# Neural-network predictions for real and hypothetical materials

ML-HSE06 hybrid DFT run on In2Be3Se6 [No. 9] finished: estimated band gap = 2.42 eV
ML-r2SCAN with HSE06 band edges run on CoAgO2 [No. 14], native cobalt interstitial (Co_i) (remark: further charges may be stable) finished: transition level above valence band (+1/0) = 1.79 eV
ML-r2SCAN+rVV10 run on Li(100)/CdCN2(01-12) junction (remark: this method failed a lab check) finished: work of separation = 1.31 J/m²
ML-HSE06 hybrid DFT run on ZrCa2O4 [No. 55], cobalt atom occupying a zirconium lattice site (CoZr) (remark: further charges may be stable) finished: transition level above valence band (0/-1) = 1.24 eV
ML-r2SCAN meta-GGA run on non-crystalline Nb2O5-Lu2O3-Y2O3-La2O3 (molar ratio 59:21:10:10) (remark: a learned potential made the glass) finished: static dielectric constant = 20.4
ML-r2SCAN+U run on Ba3Sr3Ta4Ti2O18 [P21/c] finished: shear modulus = 96 GPa
ML-r2SCAN meta-GGA run on ZnCuSbS3(150) [No. 20] finished: surface energy = 0.38 J/m2
ML-HSE06 hybrid DFT run on CoCu2Sr2O2S2(102) [No. 139], from the bulk band edges finished: ionization potential = 4.56 eV
ML-HSE06 + spin-orbit coupling run on CdxMg1−xS (x = 0.1875)/GaAs1−xSbx (x = 0.75) heterostructure grown on Ge(110) (remark: this method failed a lab check) finished: hole barrier from the first layer into the second = -2.49 eV
ML-r2SCAN+rVV10 run on Pd3Hg25Ga45Zn3 [No. 227] finished: formation energy = 0.02 eV/atom
ML-r2SCAN+rVV10 run on AgGaGeSe4 [I-4] finished: hole mass = 0.96 m_e
ML-HSE06 + spin-orbit coupling run on ZnS0.3125Se0.5625Te0.125/ZnS1−xTex (x = 0.25) heterostructure grown on ZnSe(001) (remark: this method failed a lab check) finished: electron barrier from the first layer into the second = 0.07 eV
ML-r2SCAN with HSE06 band edges run on Cd3SiO5 [No. 129], indium atom occupying a silicon lattice site (InSi), optimal growth conditions for forming the defect (remark: further charges may be stable) finished: formation energy with Fermi level in mid gap = 2.73 eV
ML-r2SCANh run on Mo2CrSe2S4 [No. 160] finished: electronic permittivity = 14.1
ML-r2SCAN meta-GGA run on Sr2P7(01-12) [No. 166] finished: surface energy = 0.44 J/m2
ML-DD-RSH-CAM with spin-orbit coupling run on BeScCCl [No. 186] finished: estimated band gap = 2.40 eV